Estimates, from a fitted model

For each compound: ML-estimated enthalpy of formation [eV/atom]; ML-estimated melting point [K]; ML-estimated polycrystalline shear modulus [GPa]; ML-estimated room-temperature thermal conductivity [W/m·K]; ML-estimated Debye temperature [kelvins]
Zn2C = 0.15, 1444, 87, 14, 506
ordered Cd0.5Zn0.5CsPS4 = -0.91, 1010, 11.1, 0.8, 199
CsNdF4 = -3.94, 1209, 19.9, 1.7, 243
Sr3Ga2N4 (Pnna) = -0.83, 1641, 50.1, 2.9, 385
NiAl3 = -0.41, 1269, 66, 46, 530
Sm2Eu2MnO7 = -3.37, 2106, 62, 2.8, 377
Au0.23V0.77Te2 = -0.33, 1076, 17.7, 1.5, 166
Rb3YbF6 (I4/mmm) = -3.51, 1245, 17.6, 1.6, 243